Surrogate-model predictions

SiO2(001) [P43212] on Cs2TeBr6(100)
functional: estimated r2SCAN+rVV10
work of separation per unit area: 0.89 J m⁻²